Estimated by a model fitted to DFT

A vacancy left by a missing Si atom adjacent to a single Co interstitial in 4H-SiC was studied in ML-estimated HSE06, where its energy released by the reaction v_Si(-2) + Co_i(0) → v_Si–Co_i(-2) equals 4.03 eV.
Within surrogate HSE06, Mn at an interstitial site next to the Mg_Ti substitutional defect in anatase TiO2 (remark: shallow levels aren't counted) is found to have a transition level above valence band (+1/0) of 2.23 eV.
F on As's site next to interstitial H in CuAu-I ordered InGaAs2 (space group P-4m2) (an ordered alloy) was studied in surrogate HSE06 (remark: shallow levels aren't counted), where its transition level above valence band (+3/+1) equals 0.01 eV.
Within ML-HSE06, substitutional Y on the Sn site with one W atom in place of a host Sn atom as its nearest neighbour in romarchite (SnO) is found to have a reaction energy gain for W_Sn(+1) + Y_Sn(+1) → W_Sn–Y_Sn(+2) of -0.12 eV.
Within estimated HSE06, the 1NN complex of Sn at a site normally held by Zr with Hf occupying one Zr site in monoclinic ZrO2 (remark: shallow levels aren't counted) is found to have a CBM-referenced depth of ε(0/-2) of 1.03 eV.
Within ML-HSE06, the Cd_Hf-Nb_Hf pair in m-HfO2 is found to have a binding energy (positive if they attract) (Cd_Hf(-2) + Nb_Hf(-1) → Cd_Hf–Nb_Hf(-3)) of -0.31 eV.
Within estimated HSE06, the Ni interstitial paired with a single Sn atom replacing Si at nearest-neighbour distance in SiGe, ordered as zinc blende (the real alloy is random) is found to have a binding energy with pair and constituents neutral of 0.05 eV.
Within ML-HSE06, the O_i defect directly beside P at a site normally held by C in C (space group Fd-3m) is found to have a binding energy (positive if they attract) (P_C(+1) + O_i(-2) → P_C–O_i(-1)) of 3.23 eV.
Within ML-estimated r2SCAN, H_int in the -1 charge state in wurtzite ZnO is found to have a hopping barrier for long-range diffusion of 1.04 eV.
Within ML-estimated HSE06, N substituting for O in the first coordination shell of Cd occupying one La site in hexagonal La2O3 (remark: shallow levels aren't counted) is found to have a +6/+4 charge-state transition energy above the VBM of 0.65 eV.
Li on Mo's site next to interstitial K in bulk 2H-MoS2 was studied in ML-predicted HSE06, where its binding energy (positive if they attract) (Fermi level at the valence band's top) equals 0.75 eV.
Within ML-estimated HSE06, Ta on Ga's site next to Y on Ga's site in wurtzite GaN (remark: shallow levels aren't counted) is found to have a transition level above valence band (+2/+1) of 2.48 eV.
Within ML-r2SCAN, the interstitial As atom [0] in ZnS (zinc-blende) is found to have a migration enthalpy of 0.66 eV.
Within surrogate HSE06, the Ti_Al-C_i pair in alpha-Al2O3 (remark: shallow levels aren't counted) is found to have a -1/-2 level relative to the VBM of 5.95 eV.
A nearest-neighbor pair of a Ga_i interstitial and a chromium atom at an interstitial site in beta-Ga2O3 (space group C2/m) was studied in estimated HSE06, where its binding energy of the complex formed via Cr_i(0) + Ga_i(+1) → Cr_i–Ga_i(+1) equals 0.84 eV.
Within ML-predicted HSE06, an interstitial Be atom and C at a site normally held by O side by side in rock-salt MgO (remark: shallow levels aren't counted) is found to have a depth of the +4/+2 level below the CBM of 5.18 eV.
Within estimated HSE06, the 1NN complex of substitutional Sc on the Ge site with an interstitial Cu atom in rutile GeO2 is found to have a defect-pair binding energy for Sc_Ge(-1) + Cu_i(+1) → Sc_Ge–Cu_i(0) of 0.78 eV.
The S_Si-Ni_i complex in silicon was studied in ML-estimated HSE06, where its association energy for S_Si(0) + Ni_i(0) → S_Si–Ni_i(0) equals 0.43 eV.
Within estimated HSE06, S_Te with a neighbouring V_Te in charge state -2 in CdTe (zinc-blende) is found to have a rate-limiting migration barrier of 1.88 eV.
Within ML-HSE06, N on O's site next to Te on O's site in bixbyite In2O3 (space group Ia-3) (remark: shallow levels aren't counted) is found to have a E_C − ε(+2/+1) of 1.3 eV.
The In interstitial, q = +1 in bulk 2H-WS2 was studied in ML-estimated HSE06, where its migration enthalpy equals 1.39 eV.
Within ML-HSE06, a nearest-neighbor pair of a Fe_i interstitial and N on the Al site in wurtzite AlN is found to have an association energy for N_Al(0) + Fe_i(+1) → N_Al–Fe_i(+1) of 2.43 eV.
The Ti_In substitutional defect immediately neighbouring a vacancy on the Ga sublattice in InGaZnO4 (space group P2/m) (an ordered alloy) was studied in ML-HSE06, where its fixed-charge binding energy (q = +3) equals 0.27 eV.
Ni on B's site next to interstitial H in h-BN was studied in surrogate HSE06, where its binding energy for E_F pinned at the valence band's top equals 0.65 eV.